Q: What does ML-r2SCAN+U give for triclinic YBi2MnO6 in P1?
A: The ratio of bulk modulus to shear modulus is 1.9.

Q: What does ML-DFT (r2SCAN) give for rhombohedral Fe6(PF6)F6 in R-3?
A: The spin polarization of the current is -88 %.

Task: estimate the ML-r2SCAN+U result for orthorhombic SrTl2O4 in Pnma.
Answer: vibrational free energy at 200 K 28 meV/atom

Q: What does ML-r2SCAN+rVV10 shifted to the HSE06 gap give for monoclinic Si7H9Br2GaN in C2/m?
A: The direct optical absorption onset E_onset at 1 μm⁻¹ is 3.3 eV.